Estimates, from a fitted model

For each compound: ML-estimated energy gap [eV]; ML-estimated Hill shear modulus [GPa]
SiRh3I13: 1.22 8
trigonal Rb₃Bi₁.₄₁Sb₀.₅₉Br₉ (P3̄m1, #164): 2.39 7.2
Sr₂Mg₀.₉₄Co₀.₀₆WO₆: 2.86 77
Cl₀.₉Br₀.₁: 2.96 4.2
Rb₀.₂K₁.₈TeCl₆: 2.47 7.4
SrAg₁.₉₇Cu₀.₀₃GeSe₄: 1.41 15
K₂V₂As₂S₁₁: 1.61 9
orthorhombic Y₄InSbO₉ (Aea2, #41): 3.84 56
Cu₅Sn₁.₈₄Ge₀.₁₆S₇: 1.05 27
Ba₄Ta₀.₂Nb₁.₈WO₁₂: 3.67 54
Ga₁.₉₂Al₀.₀₈S₃: 3.09 25
SbOBr: 2.99 15
FeCdO₂: 1.77 49
Li₄ZrMo₄O₁₆: 3.59 28
BiSCl0.69I0.31: 1.72 14
KTbPdO₃: 1.67 52
CsAg₂TeO₆: 1.65 22
Bi₁.₉₄In₀.₀₆Se₃: 0.51 18
Dy(SbS2)2: 1.32 21
Al₂.₁Co₀.₉Si₀.₀₀₀₃N₃: 2.45 100
hexagonal Fe₂Ag₂Bi₂Te₃Cl₈ (P6̄2c, #190): 1.41 11
Fe(CN)2: 3.99 20
GaSb₀.₉As₀.₁: 0.65 34
Co₃BrO₅F: 2.96 32